Surrogate-model predictions

formula, symmetry, system, theory, remark, transition level above valence band (-3/-4) [eV]
monoclinic hafnium(IV) oxide, P2_1/c, Ta-As pair (Ta_Hf–As_Hf), estimated HSE06, shallow levels aren't counted, 5.65